Estimates for ideal, clean interfaces

Calculations on P21 HfZrO4(001) [ferroelectric hafnia (100)] on Pnma NdBO3(101) with ML-r²SCAN+rVV10 yield an interfacial work of separation of 1.7 J/m2.
With ML-r²SCAN+rVV10, we obtain for Cu(111) (Fm-3m)/LaNbO4(110) (C2/c) (remark: this method failed a lab check: work of separation) an interfacial work of separation of 0.8 J/m2.
Calculations on Sn(100) on NiSi2(110) (fluorite structure) with ML-r²SCAN+rVV10 (remark: this method has passed no lab check, and failed one on pairs that react) yield an interfacial work of separation of 1.3 J/m2.
Calculations on CoAl(110) on CaMoO4(112) (scheelite structure) with ML-r²SCAN+rVV10 (remark: this method failed a lab check: a work of adhesion's change between two substrates) yield an interfacial work of separation of 0.8 J/m2.
With ML-r²SCAN+rVV10, we obtain for Zr3Te(100) (I-4)/RuO2(101) (P42/mnm) an interfacial work of separation of 4.4 J/m2.
With ML-r²SCAN+rVV10, we obtain for Co(10-10) (P63/mmc)/PtGe(001) (Pnma) an interfacial work of separation of 2.9 J/m2.
With ML-r²SCAN+rVV10, we obtain for Ti5Si3(0001) (P63/mcm)/La(0001) (P63/mmc) an interfacial work of separation of 2.6 J/m2.
With ML-r²SCAN+rVV10, we obtain for TmTl(111) (Pm-3m)/Ti3O(0001) (P-31c) an interfacial work of separation of 3 J/m2.